MnCeGe [P4/nmm] by ML-DFT-r2SCAN => volume dependence of the magnetic moment, ∂ln m/∂ln V 0.45
InAu4Mg2Pr [R-3m] by ML-DFT-r2SCAN => ΔEf with SOC -0.62 eV atom⁻¹
MgLiBr3 [P-31m] by ML-r2SCAN+SOC => spin splitting of the valence band 0.00 meV
ZnSr2SbP [P21/m], T/K = 300 by ML-r2SCAN+rVV10 => median phonon mean free path for heat conduction 21.7 nm